Output of a DFT surrogate for materials that may not exist (not simulated directly).

ML-r2SCAN+rVV10 shifted to the HSE06 gap run on Se12H9F6N4P [No. 4] finished: absorption coefficient at 589 nm from direct transitions = 0.0 per μm
ML-r2SCAN shifted to the HSE06 gap run on BaAlSiH [No. 156] finished: absorption coefficient at 589 nm from direct transitions = 18.5 per μm
ML-r2SCAN shifted to the HSE06 gap run on Sr2MgMoN4 [No. 59] finished: absorption coefficient at 589 nm from direct transitions = 0.0 per μm
ML-r2SCAN+U shifted to the HSE06 gap run on Na3MoF6 [No. 14] finished: absorption coefficient at 589 nm from direct transitions = 0.0 per μm
ML-r2SCAN+U shifted to the HSE06 gap run on Ni2ZrO4 [No. 14] finished: absorption coefficient at 589 nm from direct transitions = 0.0 per μm
ML-r2SCAN shifted to the HSE06 gap run on LiErP4O12 [No. 14] finished: absorption coefficient at 589 nm from direct transitions = 0.0 per μm
ML-r2SCAN shifted to the HSE06 gap run on Rb2TaO4 [No. 62] finished: absorption coefficient at 589 nm from direct transitions = 0.0 per μm
ML-r2SCAN shifted to the HSE06 gap run on Ag5TaO5 [No. 12] finished: absorption coefficient at 589 nm from direct transitions = 4.6 per μm
ML-r2SCAN shifted to the HSE06 gap run on TaAs2O7 [No. 4] finished: absorption coefficient at 589 nm from direct transitions = 0.0 per μm
ML-r2SCAN shifted to the HSE06 gap run on SrNb2O3(PO4)2 [No. 8] finished: absorption coefficient at 589 nm from direct transitions = 0.0 per μm
ML-r2SCAN shifted to the HSE06 gap run on Li8LaSc3In4O16 [No. 164] finished: absorption coefficient at 589 nm from direct transitions = 0.0 per μm
ML-r2SCAN shifted to the HSE06 gap + spin-orbit coupling run on Cs2Be4TlSbF16 [No. 63] finished: absorption coefficient at 589 nm from direct transitions = 0.0 per μm
ML-r2SCAN+rVV10 shifted to the HSE06 gap run on C17H11NdO11 [No. 2] finished: absorption coefficient at 589 nm from direct transitions = 0.0 per μm
ML-r2SCAN+rVV10 shifted to the HSE06 gap run on Cs2ReF5I [No. 107] finished: absorption coefficient at 589 nm from direct transitions = 0.0 per μm
ML-r2SCAN shifted to the HSE06 gap run on ordered Mg0.5Cd0.5Se [No. 122] finished: absorption coefficient at 589 nm from direct transitions = 0.0 per μm
ML-r2SCAN+rVV10 shifted to the HSE06 gap run on AgBiUSe3 [No. 63] finished: absorption coefficient at 589 nm from direct transitions = 7.0 per μm